Estimates, from a fitted model

Columns: ML-estimated volume per atom [Å^3]; ML-estimated isotropic shear modulus [GPa]
BiBrMnSe2: 25.9 16.9
CsCuTe: 34.0 16.0
NdBrAl3: 22.3 35.3
rhombohedral CsHf<sub>2</sub>O<sub>6</sub> (R-3): 16.26 45.1
Ru<sub>5</sub>Sc<sub>2</sub>Zn<sub>9</sub>: 14.76 62
monoclinic LiPb<sub>5</sub>Yb<sub>2</sub> (C2/c): 27.3 17.3
Fm-3m Zn0.98Cd0.02Se: 19.82 34.7
P63mc RbCs7Ge8: 39.8 6.8
BaLaLiO<sub>3</sub>: 15.79 44.1
TlY<sub>3</sub>: 28.8 27.9
cubic BaCaHfO<sub>6</sub>Sn (F-43m): 13.52 97
Nb2H8C5Br8O5: 17.74 7.0
Cr<sub>4</sub>RbS<sub>8</sub>: 18.97 35.4
CsCoH4Cl3S2: 19.58 8.4
Ba0.08Eu1.92Co17: 13.28 64
Mo<sub>2</sub>N<sub>2</sub>Sb: 13.66 91
Ima2 TiBaSb: 31.2 22.4
hexagonal AlFeSm (P6<sub>3</sub>/mmc): 19.28 36.2
Gd<sub>2</sub>MgPd<sub>2</sub>: 22.3 25.0
As<sub>12</sub>Fe<sub>4</sub>Tb: 16.67 87
I<sub>6</sub>IrK<sub>2</sub>: 37.8 6.0
Cs3Cu11Te16: 28.2 12.9
BrCoK<sub>4</sub>O<sub>3</sub>P: 22.9 13.1
Ba9H7I2Mo: 30.6 11.1
NaRbSe: 30.8 11.2
Fe<sub>2</sub>O<sub>8</sub>P<sub>2</sub>Sr: 12.54 37.9
B<sub>2</sub>O<sub>10</sub>Rb<sub>2</sub>TeYb<sub>2</sub>: 13.39 45.4
Tl2MnAs2H2O8F2: 14.00 16.6
Al<sub>2</sub>BaN<sub>5</sub>O<sub>2</sub>Ti<sub>2</sub>Yb: 12.31 89
P21/c Sr2TlF7: 14.55 28.5
Cr<sub>21</sub>Cs<sub>5</sub>Se<sub>23</sub>: 23.0 16.5
BrH<sub>4</sub>HfSi: 13.99 19.5